# Approximate values from a learned model for known or invented materials

When the (111) surface of Cs2NiH6 in Fm-3m (from the bulk band edges) is calculated with ML-HSE06 hybrid DFT, the ionization potential is 5.32 eV.